Estimates from a network trained on simulations for known or invented materials.

PdSr2Ge2 (C2/m); ML-DFT (r2SCAN); resistivity × MFP, worst axis: 81 ×10⁻¹⁶ Ω m²